Predictions of a model fitted to DFT for materials that may not exist (not calculations)

Na6Fe2Ni3Sn2Pd (R-3m)
functional: ML-r2SCAN meta-GGA
plasma frequency: 2.86 eV

Ca$_3$ScB$_3$O$_9$ (R$\bar{3}$, rhombohedral), neutral B vacancy defect, at the B-rich extreme
functional: ML-r2SCAN meta-GGA
formation energy: 9.29 eV

indium trifluoride (R$\bar{3}$c, rhombohedral), native In interstitial
functional: ML-DD-RSH-CAM
remark: further charges may be stable
transition level above valence band (0/-1): 8.56 eV

Hg dissolved in Cu at 550 K
functional: ML-r2SCAN meta-GGA
free energy of segregation to grain boundaries: -0.53 eV

rubidium trisulfide (110)/titanium dioxide (110) (P4$_2$/mnm) interface
functional: ML-r2SCAN+rVV10 with HSE06 band edges
valence offset (film less substrate): 2.33 eV

a-Ge-Te-Sb-Se (30 at.% Te, 11 at.% Sb and 9 at.% Se, balance Ge)
functional: ML-r2SCAN meta-GGA
remark: a learned potential made the glass
static dielectric constant: 29.7

In$_x$Ga$_{1-x}$As (x = 0.875)/Al$_x$Ga$_{1-x}$Sb (x = 0.6875) interface, strained to AlAs$_{0.25}$Sb$_{0.75}$ (001)
functional: ML-HSE06 with spin–orbit coupling
remark: this method failed a lab check
hole barrier from the first layer into the second: -0.40 eV

magnesium (0001)/Ca-terminated calcium stannate (010) (orthorhombic perovskite type)
functional: ML-r2SCAN+rVV10 with HSE06 band edges
electron barrier: 0.01 eV

W$_3$MoCaSr$_3$N$_8$O$_4$ (P$\bar{1}$, triclinic)
functional: ML-r2SCAN meta-GGA
mean lattice thermal conductivity with one isotope of each element at 300 K by the Boltzmann equation in r2SCAN: 2.87 W/(m K)

β-(In$_x$Ga$_{1-x}$)$_2$O$_3$ (x = 0.25)/β-Al$_{0.5}$In$_{0.25}$Ga$_{1.25}$O$_3$ interface, strained to β-Al$_{0.75}$In$_{0.5}$Ga$_{0.75}$O$_3$ (010)
functional: an ML model of a dielectric-dependent hybrid with spin–orbit coupling
remark: this method failed a lab check
electron barrier from the first layer into the second: 0.65 eV

WS$_4$ (001) (C2/c, monoclinic), from the bulk band edges
functional: ML-HSE06 hybrid DFT
ionization energy: 5.30 eV

gallium phosphide/GaAs$_{1-x}$P$_x$ (x = 0.625) interface, strained to ZnS$_{0.5}$Se$_{0.5}$ (110)
functional: ML-HSE06 with spin–orbit coupling
remark: this method failed a lab check
hole barrier from the first layer into the second: -0.18 eV

palladium (111)/Re-terminated rhenium diboride (0001) (rhenium diboride type)
functional: ML-r2SCAN+rVV10
remark: this method failed a lab check
work of separation: 5.00 J/m²

GdTm$_3$As$_4$Pd$_{20}$ (R$\bar{3}$m, rhombohedral)
functional: ML-HSE06 hybrid DFT
remark: 4f levels left out
predicted band gap: 0.00 eV

Cr$_2$CePN (Cmcm, orthorhombic)
functional: ML-r2SCAN meta-GGA
plasma frequency: 1.52 eV

Rh$_3$LaP (Pm$\bar{3}$m, cubic)
functional: ML-r2SCAN meta-GGA
formation energy: -0.91 eV per atom